ML estimates for real and hypothetical materials (not simulated directly):

We ran ML-HSE06 on SrAl12H12 (space group P31c) and found that its birefringence is 0.053.
When Pt₇Ag₅CoY₂ (space group P3̄m1) is calculated with ML-r2SCAN, the interband contribution to ε_2 at 1.5 eV is 24.8.
We ran ML-r²SCAN+rVV10 on RbCaHgBr5 (space group Cm) and found that its predicted electronic band gap E_g with SOC included is 2.57 eV.
When Mn₂Sm (space group P6₃/mmc) is calculated with ML-r2SCAN, the v_F,rms is 1.64 ×10⁵ m/s.